None of the values below was calculated or measured; each is a machine-learned estimate of what the named method would yield. Some random noise has been added.

The predicted segregation energy (final minus initial energy as the dopant leaves the semiconductor interior for the best interface site) for a single Mo interstitial at the interface that SiGe(110) forms with Tm (remark: an idealized interface), using surrogate r2SCAN, is -1.81 eV.
Within surrogate HSE06, the binding energy (separated minus paired, all defects neutral) for the C_N substitutional defect and Ta on the B sublattice on neighbouring sites in cubic BN comes to about 4.7 eV.
For N on the Si sublattice at an interface site in the V3Ge/Si(110) stack (remark: an idealized interface), the segregation energy (minimum dopant energy over interface sites minus its energy within the semiconductor) at the surrogate r2SCAN level of theory is about -2.2 eV.
For a system consisting of silicon containing a single B interstitial attached to the Ga3V cluster (remark: all defects neutral), the surrogate HSE06 interstitial-to-cluster binding energy is about 5.0 eV.
This section concerns the nearest-neighbour pair of an extra Sc atom between lattice sites and Ta at a site normally held by Si in ZrSiO4 (I41/amd), whose complex binding energy (sum of the two neutral formation energies minus that of the neutral pair) in surrogate HSE06 is -0.2 eV.
With exchange and correlation described by surrogate HSE06, the binding energy (neutral pair relative to its separate neutral parts, positive if bound) for H on the O sublattice immediately neighbouring the Na_i defect in hafnon, HfSiO4 is 3.1 eV.
Using surrogate HSE06, we find that the neutral-pair binding energy for an extra C atom between lattice sites paired with the Li interstitial at nearest-neighbour distance in rutile TiO2 is 1.0 eV.
Property: relaxed adhesion energy (work per area to split the interface, minimized over which surface keeps the impurity); system: the Re(0001)/rock salt-type TiC(110) stack with 3.8e14 atoms/cm² of B between the layers (remark: this method has passed no lab check, and failed one on pairs that react); surrogate r2SCAN+rVV10 value: 4.8 J/m².
Using surrogate HSE06, we find that the binding energy for a pair of adjacent defects in bulk 2H-WSe2 comprising Sc occupying one W site and the W vacancy (remark: all defects neutral) is 0.1 eV.
The surrogate HSE06 prediction for the pair binding strength (energy by which the neutral pair lies below its separate neutral constituents) of one Mn atom in place of a host Ge atom with the Cd-on-Ge substitution as its nearest neighbour in SiGe is 0.86 eV.
Going by surrogate r2SCAN, the interface segregation energy (referenced to the dopant inside the semiconductor, negative if the best interface site attracts it) for interstitial Ta placed at the RhGe (MnP type)-on-Si(001) interface (remark: an idealized interface) should be about -2.0 eV.
The surrogate HSE06 value of the incremental binding energy (separate cluster and interstitial minus the combined complex, all neutral) for the Ni_i defect held at a vacancy decorated with one C on adjacent substitutional sites in germanium is about 3.2 eV.
Evaluating the relaxed work of separation for an interface holding Mg at a coverage of 1/3 ML between Ag(001) and TiN(110) (rock salt structure) (remark: this method has passed no lab check, and failed one on pairs that react) with surrogate r2SCAN+rVV10 gives 2.20 J/m2.
Surrogate HSE06 | the 1NN complex of the N-on-Si substitution with F on the Ge sublattice in SiGe, ordered as zinc blende (the real alloy is random) | defect binding energy (pair and separate parts all uncharged, positive means bound) | 2.1 eV
